Machine-learning estimates, not calculations

crystal & symmetry & case & method & remark & result \\
\hline
TiN & Fm-3m & B migration by the vacancy mechanism, rock-salt, on N's site, paired with a vacancy of N & ML-DFT-r2SCAN & - & migration barrier 4.06 eV \\
gallium mononitride & - & (H_i + Li_i) complex & ML-predicted DFT-HSE06 & - & binding energy (positive if they attract) (H_i(+1) + Li_i(+1) → H_i–Li_i(+2)) -0.23 eV \\
β-trisilicon tetranitride & - & (In_Si + P_Si) complex & ML-estimated DFT-HSE06 & - & binding energy (positive if they attract) (In_Si(-1) + P_Si(+1) → In_Si–P_Si(0)) 0.8 eV \\
alpha-quartz germanium(IV) oxide & - & (Cd_Ge + In_Ge) complex & ML-predicted DFT-HSE06 & - & binding energy (positive if they attract) (between neutral defects) 1.12 eV \\
beta-gallium sesquioxide & - & (Na_Ga + O_i) complex & surrogate DFT-HSE06 & - & binding energy (positive if they attract) (Na_Ga(+1) + O_i(+1) → Na_Ga–O_i(+2)) 1.57 eV \\
In2O3 & Ia-3 & W migration by the vacancy mechanism, bixbyite, on In's site, paired with a vacancy of In, charge -3 & ML-predicted DFT-r2SCAN & - & migration barrier 2.85 eV \\
α-quartz SiO2 & P3221 & Be on Si's site next to interstitial H & ML-DFT-HSE06 & shallow levels aren't counted & transition level above valence band (+1/0) 0.83 eV \\
monoclinic hafnium(IV) oxide & P21/c & (Be_Hf + Sn_Hf) complex & estimated DFT-HSE06 & - & binding energy (positive if they attract) (between neutral defects) 0.37 eV \\
4H-carborundum & - & (Cu_C + C_i) complex & estimated DFT-HSE06 & shallow levels aren't counted & transition level above valence band (0/-1) 2.07 eV \\
2H-moly disulfide & P63/mmc & (Ga_Mo + Si_Mo) complex & estimated DFT-HSE06 & - & binding energy (positive if they attract) (Ga_Mo(0) + Si_Mo(0) → Ga_Mo–Si_Mo(0)) 0.47 eV \\
sapphire (aluminum(III) oxide) & - & (Sn_Al + O_i) complex & ML-estimated DFT-HSE06 & - & binding energy (positive if they attract) (Sn_Al(+1) + O_i(+1) → Sn_Al–O_i(+2)) -0.35 eV \\
elemental silicon & - & interstitial vanadium atom neighboring an interstitial vanadium atom & ML-estimated DFT-HSE06 & shallow levels aren't counted & transition level above valence band (+1/0) 0.73 eV \\
rutile (titanium(IV) oxide) & - & (B_Ti + Mg_Ti) complex & ML-estimated DFT-HSE06 & shallow levels aren't counted & transition level above valence band (-1/-3) 0.77 eV \\
monoclinic zirconium(IV) oxide & P21/c & (Cd_Zr + Fe_Zr) complex & ML-DFT-HSE06 & shallow levels aren't counted & transition level above valence band (-3/-4) 3.76 eV \\
gallium monoarsenide & - & (Ba_Ga + Ge_Ga) complex & ML-predicted DFT-HSE06 & - & binding energy (positive if they attract) (Ba_Ga(-1) + Ge_Ga(+1) → Ba_Ga–Ge_Ga(0)) 0.4 eV \\
cubic carbon & Fd-3m & interstitial K atom neighboring an interstitial vanadium atom & surrogate DFT-HSE06 & shallow levels aren't counted & transition level below conduction band (+1/0) 1.9 eV \\
InGaZnO4 & P2/m & Al on In's site next to interstitial vanadium (V, which isn't a vacancy), an ordered alloy & ML-DFT-HSE06 & - & binding energy (positive if they attract) (between neutral defects) 0.33 eV \\
magnesium monoxide & - & (Ge_Mg + Ge_Mg) complex & ML-DFT-HSE06 & - & binding energy (positive if they attract) (Ge_Mg(-1) + Ge_Mg(-1) → Ge_Mg–Ge_Mg(-2)) 1 eV \\
bixbyite yttrium sesquioxide & - & (N_O + N_O) complex & ML-estimated DFT-HSE06 & - & binding energy (positive if they attract) (between neutral defects) 0.96 eV \\
diamond-cubic Ge & Fd-3m & Sb on Ge's site next to interstitial Be & estimated DFT-HSE06 & - & binding energy (positive if they attract) (Fermi level at the valence band's top) -0.41 eV \\
gallium monophosphide & - & (Y_Ga + Na_i) complex & ML-estimated DFT-HSE06 & - & binding energy (positive if they attract) (Fermi level at the conduction band's bottom) 0.13 eV \\
α-calcium difluoride & - & (K_Ca + K_i) complex & surrogate DFT-HSE06 & shallow levels aren't counted & transition level above valence band (+1/0) 0.92 eV \\
2H-WSe2 & P63/mmc & Re on W's site next to Re on W's site & surrogate DFT-HSE06 & - & binding energy (positive if they attract) (Fermi level at mid-gap) -0.24 eV \\
rutile tin(IV) oxide & P42/mnm & (Ti_Sn + v_Sn) complex & estimated DFT-HSE06 & - & binding energy (positive if they attract) (Ti_Sn(0) + v_Sn(-4) → Ti_Sn–v_Sn(-4)) 0.93 eV \\